According to ML-r2SCAN+rVV10, Sn3I4Br2 (space group Fddd) has a crystal binding energy relative to isolated atoms of 2.7 eV per atom. At the ML-r2SCAN meta-GGA level, Y2Mg3Al3 (space group P21212) shows a crystal binding energy relative to isolated atoms of 3.2 eV per atom. According to ML-r2SCAN meta-GGA, CaZnSn2 (space group P4/mmm) has a crystal binding energy relative to isolated atoms of 2.8 eV per atom. According to ML-r2SCAN meta-GGA, tetragonal Hf3GeO8 (space group I-42m, tetragonal) has a crystal binding energy relative to isolated atoms of 7.1 eV per atom. According to ML-r2SCAN meta-GGA, monoclinic intermetallic Ba3Sr18Ca8Mg (space group P2/m, monoclinic) has a crystal binding energy relative to isolated atoms of 1.8 eV per atom. According to ML-r2SCAN meta-GGA, CrRuPt2 (space group I-4m2) has a crystal binding energy relative to isolated atoms of 5.4 eV per atom. According to ML-r2SCAN+rVV10, tetragonal Sb3Te5 (space group I4/mmm, tetragonal) has a crystal binding energy relative to isolated atoms of 2.6 eV per atom. According to ML-r2SCAN meta-GGA, tetragonal intermetallic YPd7Zn2 (space group I4/mmm, tetragonal) has a crystal binding energy relative to isolated atoms of 4.1 eV per atom. At the ML-r2SCAN+rVV10 level, rhombohedral francium thallium chloride Fr3Tl5Cl8 (space group R-3m, rhombohedral) shows a crystal binding energy relative to isolated atoms of 3.1 eV per atom. At the ML-r2SCAN meta-GGA level, orthorhombic tantalum nickel germanide TaNiGe2 (space group Pmmn, orthorhombic) shows a crystal binding energy relative to isolated atoms of 5.4 eV per atom. At the ML-r2SCAN meta-GGA level, triclinic cobalt germanide Co7Ge12 (space group P-1, triclinic) shows a crystal binding energy relative to isolated atoms of 4.2 eV per atom. At the ML-r2SCAN meta-GGA level, rhombohedral intermetallic La2Mg4CoAg (space group R-3m, rhombohedral) shows a crystal binding energy relative to isolated atoms of 2.9 eV per atom. According to ML-r2SCAN meta-GGA, rhombohedral ordered HfGa0.5Al1.5 (space group R-3m, rhombohedral) has a crystal binding energy relative to isolated atoms of 4.9 eV per atom. At the ML-r2SCAN meta-GGA level, orthorhombic titanium vanadium zinc germanide Ti6V6Zn3Ge (space group P21212, orthorhombic) shows a crystal binding energy relative to isolated atoms of 4.2 eV per atom. According to ML-r2SCAN+rVV10, Ag2LaScTe4 (space group P2/m) has a crystal binding energy relative to isolated atoms of 4.1 eV per atom. According to ML-r2SCAN meta-GGA, orthorhombic protactinium cobalt boride Pa2CoB10 (space group Pbam, orthorhombic) has a crystal binding energy relative to isolated atoms of 6.7 eV per atom.